Properties predicted by machine learning for possibly hypothetical materials (not simulated directly).

Formula	Symmetry	Method	Remark	Result
Ti4Au2Sb	R-3m	ML-r2SCAN	-	cohesive energy 4.41 eV/atom
film of face-centered cubic platinum (111) on monoclinic lanthanum disilicate (001)	-	ML-r²SCAN+rVV10 with HSE06 band edges	this method failed a lab check	p-type Schottky barrier 2.95 eV